Predictions of a model fitted to DFT for possibly hypothetical materials (not first-principles results).

ML-DFT (r2SCAN) predicts that RuV on ZrO2 (remark: a learned potential made the glass; this method failed a lab check) has an effective work function of 4.14 eV.

ML-r²SCAN with HSE06 band edges predicts that a Ti2AlN contact on CdTe(001) (remark: this method failed a lab check) has an n-SBH of 0.35 eV.

ML-r²SCAN+rVV10 gives trigonal zinc niobium telluride (Zn2Nb2Te5) (space group P-3m1, No. 164) a ΔEf of -0.39 eV/atom.

ML-r²SCAN+rVV10 predicts that Ag(001) on IrSi(011) (MnP structure) (remark: this method failed a lab check) has a work of separation of 2.30 J/m^2.

ML-r²SCAN+rVV10 with HSE06 band edges gives a film of cubic NdSe(100) on orthorhombic GeAsSe(001), lattice match 2 (remark: this method failed a lab check; 4f levels left out) an n-SBH of 0.77 eV.

ML-r²SCAN+rVV10 predicts that a Cd(0001)/MgGa2O4(001) stack (remark: this method failed a lab check) has a work of separation of 0.52 J/m^2.

ML-r²SCAN+U predicts that NaBa8Zn3(AsO4)7(SO4) (space group Pm) has an incompressibility of 59 GPa.

ML-r²SCAN+rVV10 predicts that P-6m2 WC(10-10) on P63mc CdSe(10-10) (remark: this method failed a lab check) has a work of separation of 0.83 J/m^2.

ML-DFT (r2SCAN) predicts that Lu2O2Se (space group P-3m1) has an εs of 13.5.

ML-r²SCAN+rVV10 with HSE06 band edges predicts that a film of tetragonal Ba2CaWO6(101) on cubic GaP(111)A, lattice match 2 has a valence-band offset (Ba2CaWO6 minus GaP) of -2.35 eV.

ML-DFT (r2SCAN) predicts that a neutral Ir vacancy in AcIr2In2 (space group I4/mmm) (Ir-rich) has a defect formation enthalpy ΔHf of 0.59 eV.

an ML model of a dielectric-dependent hybrid with spin–orbit coupling predicts that PbZr0.5Ti0.5O3/SrSnO3 on LaAl0.25Sc0.75O3(001) (remark: this method failed a lab check) has a valence-band offset (PbZr0.5Ti0.5O3 minus SrSnO3) of 1.63 eV.

ML-r²SCAN+rVV10 predicts that the (100) facet of orthorhombic yttrium gold arsenide (Y5Au2As) (space group Pbam, No. 55) has a specific surface energy of 1.25 J/m^2.

ML-r²SCAN+rVV10 gives the cubic PrN(100)/tetragonal BaTiO3(100) interface (remark: this method failed a lab check) a work of separation of 1.84 J/m^2.

ML-DFT (r2SCAN) gives tetragonal Sr2Ca9Al12Zn13B3 (space group P-4m2, No. 115) a ħω_p of 3.30 eV.

ML-r²SCAN+rVV10 gives orthorhombic strontium tin sulfide (Sr3SnS4) (space group Pmmm, No. 47) an incompressibility of 55 GPa.

ML-DFT (r2SCAN) gives Ta3Rh on Al2O3 (remark: a learned potential made the glass; this method failed a lab check) an effective work function of 3.95 eV.

ML-r²SCAN with HSE06 band edges predicts that Sn on Bi's site in Bi2Na2O7 (space group C2/m) (remark: further charges may be stable) has a (1-/0) CTL above the VBM of 1.48 eV.

ML-DFT (r2SCAN) gives Ta and Nb on each other's sites in TaNb3VN5 (space group P6mm) (charge: 0) a swap energy ΔE_swap for two nearby atoms of -0.14 eV.

ML-DFT (r2SCAN) predicts that orthorhombic ScTeSe (space group Cmcm, No. 63) has a ρ(300 K) of 38.0 μΩ-cm.

ML-DFT (r2SCAN) predicts that a-Hf23.4Al15O46.2N15.4 (remark: a learned potential made the glass) has a low-frequency dielectric constant of 17.3.

ML-DFT (r2SCAN) predicts that monoclinic sodium yttrium oxide (space group P2_1/c, No. 14) has a direction-averaged phonon thermal conductivity of the isotopically pure crystal at 300 K from the Boltzmann transport equation with r2SCAN of 5.9 W m⁻¹ K⁻¹.

ML-DFT (r2SCAN) gives a Sc5Si3 contact on diamond(111) an interfacial energy per unit area (γ_int) of 2.85 J/m^2.

ML-DFT (r2SCAN) gives rhombohedral Np4Ag2TeH4Se (space group R3m, No. 160) a me* of 0.93 m_0.

ML-DFT (r2SCAN) gives TiTl on ZrO2, interfacial oxygen 4.5 nm⁻² (remark: a learned potential made the glass; this method failed a lab check) an effective work function of 3.79 eV.

ML-hybrid DFT (HSE06) gives triclinic magnesium indium technetium oxide (MgIn14TcO24) (space group P-1, No. 2) an estimated band gap Eg of 2.17 eV.

ML-DFT (r2SCAN) gives Ti and K on each other's sites in K2TiTe3 (space group Cmc21) (charge: 0) a swap energy ΔE_swap for two nearby atoms of 2.06 eV.

ML-r²SCAN+rVV10 gives amorphous aluminum-germanium-tellurium (3 at.% Al, 17 at.% Ge and 80 at.% Te) (remark: a learned potential made the glass) a gravimetric density of 5.41 g/cm³.

ML-DFT (r2SCAN) gives orthorhombic lanthanum palladium silicide (LaPd2Si) (space group Pnma, No. 62) a G of 33.5 GPa.

ML-DFT (r2SCAN) predicts that Zr12Ni2PdN6 (space group Cm) has an incompressibility of 177 GPa.

ML-DFT (r2SCAN) predicts that crystalline Nb3AlN4 on HfSiO4, interfacial oxygen 2 nm⁻² (remark: a learned potential made the glass) has an ideal work of separation with unrelaxed surfaces of 2.57 J/m^2.

ML-DFT (r2SCAN) predicts that a (10-14)-oriented rhombohedral Sr2SeS surface (space group R-3m, No. 166) has an E_vac − E_VBM of 4.68 eV.